| compound | space group | case | theory | median phonon group velocity (heat-carrying modes) [km s⁻¹] |
|---|---|---|---|---|
| Pb15SnO17 | #25 | at 300 K | ML-r2SCAN+rVV10 | 1.55 |
| Er4GeSn2O9F6 | #2 | at 300 K | ML-r2SCAN meta-GGA | 2.67 |
| BeCa3Ti4O12 | #6 | at 300 K | ML-r2SCAN meta-GGA | 3.79 |
| strontium disulfide | #15 | at 300 K | ML-r2SCAN+rVV10 | 2.42 |
| palladium metaarsenate | #162 | at 300 K | ML-r2SCAN meta-GGA | 3.62 |
| AgNiPO4 | #14 | at 300 K | ML-r2SCAN meta-GGA | 2.05 |
| Cs2Sr(CO3)2 | #166 | at 300 K | ML-r2SCAN meta-GGA | 1.91 |
| Tl2CeNpSe4 | #10 | at 300 K | ML-r2SCAN+rVV10 | 1.37 |
| Sr5P8 | #12 | at 300 K | ML-r2SCAN meta-GGA | 2.64 |
| V3GaCu9Si24AsP36 | P1 | at 300 K | ML-r2SCAN meta-GGA | 3.72 |
| Ni2Al6O11 | #2 | at 300 K | ML-r2SCAN+U | 5.23 |
| KNdTe2 | #166 | at 300 K | ML-r2SCAN+rVV10 | 1.56 |
| K2Ba(CO3)2 | #166 | at 300 K | ML-r2SCAN meta-GGA | 2.13 |
| SrSc2Ti3Zn2O12 | #62 | at 300 K | ML-r2SCAN meta-GGA | 3.46 |
| VO(AsO4) | Pnma | at 300 K | ML-r2SCAN meta-GGA | 2.75 |
| Tl2Mn2O7 | #227 | at 300 K | ML-r2SCAN+U | 2.64 |
| RbKNa2S2 | #60 | at 300 K | ML-r2SCAN+rVV10 | 2.06 |
| KSbLa2O6 | #9 | at 300 K | ML-r2SCAN meta-GGA | 2.66 |
| BaSm16Hf8Mg7O48 | #121 | at 300 K | ML-r2SCAN meta-GGA | 2.84 |
| K3AlO3 | #12 | at 300 K | ML-r2SCAN meta-GGA | 2.61 |
| barium molybdate | #88 | at 300 K | ML-r2SCAN meta-GGA | 2.18 |
| K2Se | Fm-3m | at 300 K | ML-r2SCAN+rVV10 | 1.92 |
| chromium tantalate | #109 | at 300 K | ML-r2SCAN+U | 3.39 |
| HgSiSe | #166 | at 300 K | ML-r2SCAN+rVV10 | 1.97 |
| chromium thiophosphate | #2 | at 300 K | ML-r2SCAN+rVV10 | 2.82 |
| Ba2GeSi3Se10 | #4 | at 300 K | ML-r2SCAN meta-GGA | 1.56 |
| BaSr2Sc2O6 | #139 | at 300 K | ML-r2SCAN meta-GGA | 2.95 |
| La2Y2O5(O2) | #12 | at 300 K | ML-r2SCAN meta-GGA | 2.82 |
| SrYAgSe2Te | Cmcm | at 300 K | ML-r2SCAN meta-GGA | 1.73 |
| Sr4FeRuO8 | #65 | at 300 K | ML-r2SCAN+U | 3.25 |
| VSnAsO6 | #102 | at 300 K | ML-r2SCAN+U | 3.99 |
| BiPb2ScO6 | #146 | at 300 K | ML-r2SCAN meta-GGA | 1.97 |